{"compound": "NiAgTe2(110) surface", "space_group": "I-42d, #122", "method": "an ML model of the study of adsorption in HSE06+D4 (starting from r²SCAN+rVV10's structures)", "adsorption energy of S by HSE06+D4 [eV]": 0.17}
{"compound": "Al8Fe4Dy(301) surface", "space_group": "I4/mmm, #139", "method": "ML-DFT (r2SCAN)", "adsorption energy of NH3 by r2SCAN [eV]": -1.09}
{"compound": "Al2Mg25O28(40-1) surface", "space_group": "C2/m, #12", "method": "an ML model of the study of adsorption in HSE06 (starting from r²SCAN's structures)", "adsorption energy of H by HSE06 [eV]": 1.12}
{"compound": "Y5Mn4Ge4BC3", "space_group": "P21", "system": "(010) surface", "method": "an ML model of the study of adsorption in HSE06 (starting from r²SCAN+rVV10's structures)", "adsorption energy of H by HSE06 [eV]": -0.83}
{"compound": "Ba2Mg2TiO6", "space_group": "Cm", "system": "(010) surface", "method": "an ML model of the study of adsorption in HSE06 (starting from r²SCAN's structures)", "adsorption energy of F by HSE06 [eV]": -0.21}
{"compound": "Li2C2(10-10) surface", "space_group": "P63/mmc, #194", "method": "an ML model of the study of adsorption in HSE06+D4 (starting from r²SCAN+rVV10's structures)", "adsorption energy of CO by HSE06+D4 [eV]": -0.46}
{"compound": "Bi2Sn3MgO10(100) surface", "space_group": "Pnma, #62", "method": "ML-DFT (r2SCAN)", "adsorption energy of S by r2SCAN [eV]": 0.44}
{"compound": "Sc7PS5(100) surface", "space_group": "Cmcm, #63", "method": "ML-RPBE", "adsorption energy of N by RPBE [eV]": -1.95}
{"compound": "Bi5RuSb6(001) surface", "space_group": "P21/m, #11", "method": "ML-RPBE", "adsorption energy of H by RPBE [eV]": 0.24}
{"compound": "CoCu3Sn2HgS8", "space_group": "I-42m", "system": "(001) surface", "method": "ML-RPBE", "adsorption energy of H by RPBE [eV]": 0.40}
{"compound": "RuNi3Dy3(021) surface", "space_group": "Cmcm, #63", "method": "ML-RPBE", "adsorption energy of CO by RPBE [eV]": -2.32}
{"compound": "NiAl2", "space_group": "I4/mcm", "system": "(110) surface", "method": "ML-DFT (r2SCAN)", "adsorption energy of F by r2SCAN [eV]": -1.90}